Surrogate-model predictions

ML-predicted r²SCAN+rVV10 run on Au(001)/LaInO₃(010) interface (remark: this method failed a lab check: a work of adhesion's change between two substrates) finished: W_sep = 1.64 J/m²